crystal; space group; system; method; formation energy [eV]
Zn2NiCa; Cmcm; neutral vacancy on the zinc sublattice (VZn), at the Zn-rich extreme; ML-r²SCAN; 1.25
ZnAg2GeTeSe3; Cm; neutral vacancy on the silver sublattice (VAg), at the Ag-rich extreme; ML-r2SCAN+rVV10; 0.14
ScAcO3; P2/c; neutral vacancy on the actinium sublattice (VAc), at the Ac-rich extreme; ML-r²SCAN; 12.63
HfMg4S6; C2/m; neutral vacancy on the hafnium sublattice (VHf), at the Hf-rich extreme; ML-r2SCAN+rVV10; 9.05